Learned estimates of DFT results for materials that may not exist (not calculations):

We ran ML-r2SCAN with HSE06 band edges on a magnesium substitutional on copper (Mg_Cu) in bytízite (Cu3SbSe3) (in the growth that favours it most) (remark: further charges may be stable) and found that its E_form at the VBM (q = -1) is 2.67 eV.